# Neural-network predictions

Calculations on Ca₃PtAl₈ (space group R3̄) with ML-r2SCAN yield a plasma energy of 3.7 eV.

Calculations on the (101) facet of Ag₂CdSnS₄ (space group Pm) with ML-PBEsol yield a surface energy of 0.3 J m⁻².